At the ML-r2SCAN meta-GGA level, Ga3Ni (P4/mmm) shows a reflectance (450 nm) of 61.8 %.

According to ML-r2SCAN meta-GGA, Ag2Cu4Sr (I4/mcm) has a reflectance (450 nm) of 52.3 %.

At the ML-r2SCAN meta-GGA level, TaHf2O2N (Amm2) shows a reflectance (450 nm) of 41.0 %.

According to ML-r2SCAN meta-GGA, Ga2FeAu (P4/mmm) has a reflectance (450 nm) of 57.0 %.

According to ML-r2SCAN meta-GGA, CaZnGaAl2 (I4mm) has a reflectance (450 nm) of 61.2 %.

According to ML-r2SCAN meta-GGA, SnSr2Ca5 (I4/mcm) has a reflectance (450 nm) of 48.3 %.

At the ML-r2SCAN meta-GGA level, Ir2Mg3La (C2/m) shows a reflectance (450 nm) of 55.6 %.

According to ML-r2SCAN meta-GGA, Rh2Li10H7 (Pmm2) has a reflectance (450 nm) of 24.4 %.